Task: estimate the ML-r2SCAN result for tetragonal Ga2Ti5AgB2 in P4/mbm.
Answer: Drude plasma energy (maximum over directions) 3.04 eV

Task: estimate the ML-r2SCAN result for the (120) tetragonal CuBe2GaTe4 surface in I-4.
Answer: energy of occupied surface states above the valence band maximum 0.205 eV